tetragonal Na2VCoPO7 (P-421m) by ML-r2SCAN+U -> effective mass of electrons 16.5 m0
monoclinic Rb4Ge3SiTe6 (P21) by ML-r2SCAN+rVV10 -> effective mass of electrons 0.94 m0
Mg15ZnC8 (F-43m) by ML-r2SCAN+rVV10 -> effective mass of electrons 0.270 m0
orthorhombic Sr3SnSe4 (Pmm2) by ML-r2SCAN+rVV10 -> effective mass of electrons 0.258 m0